Neural-network predictions for known or invented materials (not simulated directly)

Calculations on F-43m CdTe(110) on Fm-3m VN(100) with ML-r2SCAN+rVV10 (remark: this method failed a lab check) yield a work of separation per unit area of 0.52 J/m^2.